Estimates, from a fitted model

# ML-estimated fundamental gap [eV]
Be2CO4: 7.8
Ag2TiS3 [C2/c]: 1.1
InAgP12S13: 2.1
Li0.3Ag0.7AlSe2: 2.8
Si0.98As0.02: 1.1
AlBr4Li: 6.1
SnCo5CI2.26Br0.74O2: 1.6
Ti3N4 (titanium(IV) nitride): 0.9